* Gd2OSeF2 (space group P63/m), at 300 K: ML-DFT-r2SCAN lattice thermal conductivity along the c axis 4.9 W/(m·K)
* trigonal SrRu$_{2}$O$_{6}$ (space group No. 162): ML-DFT-r2SCAN electronic part of the polarisability (α$_{el}$) 19.6 Å³ per formula unit
* rhombohedral Y$_{2}$MnSnO$_{6}$ (space group No. 146): ML-r²SCAN+U hole effective mass along the c axis 6.6 m0
* Ce2NiO6 (space group C2): ML-DFT-r2SCAN magnetization 0.012 T
* rhombohedral AgZn$_{6}$Ga$_{8}$ (space group No. 148): ML-DFT-r2SCAN electronic DOS g(E$_{F}$) 0.304 per eV per atom
* tetragonal HfAs$_{2}$S$_{8}$ (space group No. 132): ML-r²SCAN with spin–orbit coupling spin-splitting coefficient α$_{VB}$ 0.0000 eV Å
* monoclinic Cs$_{4}$Cr$_{4}$Cd$_{3}$CuTe$_{4}$Se$_{8}$ (space group No. 9): ML-r²SCAN+rVV10 volumetric mass density 5.25 g/cm3
* tetragonal FeSb$_{8}$ (space group No. 121): ML-DFT-r2SCAN L* (CIELAB colour) 83.9